Rough figures, taken from calculations and perturbed at random

gallium(III) antimonide (GaSb), nearest-neighbor Be$_{Ga}$–V$_{Ga}$ pair
functional: approximate HSE06
(−2/−3) thermodynamic transition level above the valence band edge: 0.59 eV

α-Al2O3 [R-3c], Si on Al's site next to Y on Al's site
functional: approximate HSE06
remark: Si_Al–Y_Al(-3) may not be converged; some electrons of Si_Al–Y_Al(-3) may be the host's own
(−1/−3) thermodynamic transition level above the valence band edge: 7.54 eV

4H-carborundum, nearest-neighbor S$_{C}$–S$_{C}$ pair
functional: approximate HSE06
remark: S_C–S_C(+4) may not be converged
(+4/+3) thermodynamic transition level above the valence band edge: 1.67 eV

hafnium(IV) silicate (HfSiO$_{4}$) [I4$_{1}$/amd], nearest-neighbor La$_{Hf}$–Ti$_{Hf}$ pair
functional: approximate HSE06
(−1/−2) thermodynamic transition level above the valence band edge: 4.02 eV

aluminium nitride (AlN), nearest-neighbor Mg$_{Al}$–H$_{i}$ pair
functional: approximate HSE06
(+1/0) thermodynamic transition level above the valence band edge: 0.19 eV

h-BN [P63/mmc], O on N's site next to Si on B's site
functional: approximate HSE06
(+2/+1) thermodynamic transition level above the valence band edge: 2.62 eV

ordered Hf$_{0.5}$Zr$_{0.5}$O$_{2}$ [Pc], nearest-neighbor La$_{Zr}$–N$_{O}$ pair, atomically ordered alloy
functional: approximate HSE06
(0/−2) thermodynamic transition level above the valence band edge: 2.13 eV

monoclinic zirconium(IV) oxide [P2$_{1}$/c], nearest-neighbor Sr$_{Zr}$–V$_{O}$ pair
functional: approximate HSE06
(−1/−2) thermodynamic transition level above the valence band edge: 4.72 eV

HfO2 [Pca21], C on O's site next to Zr on Hf's site
functional: approximate HSE06
remark: the host may rearrange around C_O–Zr_Hf(+4); C_O–Zr_Hf(+4) may not be converged
(+4/+3) thermodynamic transition level above the valence band edge: 2.88 eV

zinc-blende SiGe [F-43m], Si vacancy, an ordered alloy
functional: approximate HSE06
(−2/−3) thermodynamic transition level above the valence band edge: 1.32 eV

α-quartz germanium(IV) oxide, nearest-neighbor Al$_{Ge}$–V$_{O}$ pair
functional: approximate HSE06
(+1/0) thermodynamic transition level above the valence band edge: 2.59 eV

beta-trisilicon tetranitride, nearest-neighbor Al$_{Si}$–C$_{Si}$ pair
functional: approximate HSE06
(−2/−3) thermodynamic transition level above the valence band edge: 4.55 eV

MgO [Fm-3m], F on O's site next to F on O's site
functional: approximate HSE06
(+2/0) thermodynamic transition level above the valence band edge: 6.15 eV

2H-moly disulfide [P6$_{3}$/mmc], nearest-neighbor C$_{S}$–Ta$_{Mo}$ pair
functional: approximate HSE06
(−1/−2) thermodynamic transition level above the valence band edge: 2.21 eV

cubic scandium sesquioxide, nearest-neighbor V$_{O}$–V$_{Sc}$ pair
functional: approximate HSE06
(−1/−2) thermodynamic transition level above the valence band edge: 4.68 eV

rutile SnO2 [P42/mnm], Al on Sn's site next to Zn on Sn's site
functional: approximate HSE06
remark: the host may rearrange around Al_Sn–Zn_Sn(0); the host may rearrange around Al_Sn–Zn_Sn(-1)
(0/−1) thermodynamic transition level above the valence band edge: 1.41 eV

rhombohedral LaAlO3 [R-3c], Sr on La's site next to interstitial H
functional: approximate HSE06
(0/−2) thermodynamic transition level above the valence band edge: 4.96 eV

beta-gallium sesquioxide, nearest-neighbor Ca$_{Ga}$–Li$_{Ga}$ pair
functional: approximate HSE06
(−1/−2) thermodynamic transition level above the valence band edge: 2.27 eV

bixbyite In2O3 [Ia-3], vacancy of In next to interstitial F
functional: approximate HSE06
remark: v_In–F_i(-2) can rearrange into a lower defect; the host may rearrange around v_In–F_i(-2); v_In–F_i(-4) may not be converged; v_In–F_i can rearrange into a lower defect; at or just beyond a band edge in HSE06
(−2/−4) thermodynamic transition level above the valence band edge: 2.33 eV

elemental silicon (Si), nearest-neighbor Au$_{Si}$–Fe$_{i}$ pair
functional: approximate HSE06
remark: at or just beyond a band edge in HSE06
(−1/−2) thermodynamic transition level above the valence band edge: 0.89 eV

zinc monoxide (ZnO), nearest-neighbor Cu$_{Zn}$–V$_{O}$ pair
functional: approximate HSE06
(+2/+1) thermodynamic transition level above the valence band edge: 1.61 eV

gallium mononitride (GaN), nearest-neighbor S$_{N}$–N$_{i}$ pair
functional: approximate HSE06
remark: S_N–N_i(+4) has rearranged away from the named sites; S_N–N_i(+4) may not be converged; the host may rearrange around S_N–N_i(+2)
(+4/+2) thermodynamic transition level above the valence band edge: 0.06 eV

zinc-blende ZnS [F-43m], Na on Zn's site next to a vacancy of S
functional: approximate HSE06
(+1/−1) thermodynamic transition level above the valence band edge: 1.65 eV

zinc monoselenide (ZnSe), nearest-neighbor Cl$_{Se}$–Cl$_{Se}$ pair
functional: approximate HSE06
remark: the host may rearrange around Cl_Se–Cl_Se(0)
(+2/0) thermodynamic transition level above the valence band edge: 1.95 eV